NiTiF6 in P-1 by ML-r2SCAN and HSE06 => electronic permittivity 2.50